Estimates for ideal, clean interfaces

| crystal | theory | remark | work of separation [J m⁻²] |
|---|---|---|---|
| I41/amd MoB(001) on P63/mmc WS2(0001) | surrogate r2SCAN+rVV10 | this method failed a lab check: work of separation | 0.56 |
| P6₃/mcm Hf₅Ge₃(101̄1)/P6₃/mcm Hf₅Al₃N(101̄1) stack | surrogate r2SCAN+rVV10 | - | 3.81 |